Machine-learning estimates, not calculations

4H-SiC, phosphorus–vacancy complex (PC–VSi) by ML-HSE06 (remark: shallow levels aren't counted) → transition level below conduction band (-1/-2) 0.75 eV